Sc8Ge3SbTe4 (R-3m) was studied in ML-r²SCAN+rVV10, where its luminous transmittance of a 10 nm thick film equals 34.0 %.

VCu4Co3 (I4/mmm) was studied in ML-DFT (r2SCAN), where its spin polarization at the Fermi level equals -23 %.

A (100) slab of monoclinic LiCaMoO₄Cl (P2₁/m) (from the bulk band edges) was studied in ML-hybrid DFT (HSE06), where its conduction band minimum below the vacuum level equals 3.41 eV.

Ga on Ge's site in Cu2ZnGeTe4 (I-4) was studied in ML-r²SCAN+rVV10 with HSE06 band edges (remark: further charges may be stable), where its (0/-) level's depth below the conduction band minimum equals 0.50 eV.

Within ML-DFT (r2SCAN), tetragonal Sr₄In₂Al (I4₁/amd) is found to have a C33 of 43 GPa.

Within ML-DFT (r2SCAN), tetragonal CaY₂Fe₂ (P4/mbm) is found to have a C13 of 35 GPa.

tetragonal SrCu₄TiO(PO₄)₄ (P42₁2) was studied in ML-DFT (r2SCAN), where its estimated direct band gap deformation potential ∂E_g,dir/∂ln V equals -0.85 eV.

Within ML-r²SCAN+rVV10, the monoclinic Zn₂V₂O₇(021)/trigonal La₂O₂S(01-11) interface is found to have an interface dipole (ID) of 1.38 eV.

AgAuAl4 (P2/c) was studied in ML-DFT (r2SCAN), where its resistivity–mean free path product (ρλ) equals 14.2 ×10⁻¹⁶ Ω m².

cubic Hf₂MoFe (Fm-3m) was studied in ML-DFT (r2SCAN), where its CIELAB lightness L* equals 75.4.

Co4CuAu6 (I-42m) was studied in ML-DFT (r2SCAN), where its intensity reflection coefficient at 450 nm equals 57.0 %.

Within ML-DFT (r2SCAN), tetragonal HfAg₄ (I4/m) is found to have a bulk modulus of elasticity of 119 GPa.

Within ML-DFT (r2SCAN), monoclinic LiSc₂₄Hg₇N₄ (P2₁/m) is found to have a C33 of 152 GPa.

PrHfNi2Si2 (P-3m1) was studied in ML-DFT (r2SCAN), where its CIELAB lightness L* equals 71.2.

Within ML-HSE06+D3, triclinic K₂GeSe₃ (P-1) is found to have an estimated direct band gap of 2.76 eV.

Within ML-r²SCAN with HSE06 band edges, Al on the Hg site in orthorhombic HgBeTe₂ (Pna2₁) (remark: further charges may be stable) is found to have a (+/0) level's depth below the conduction band minimum of 0.21 eV.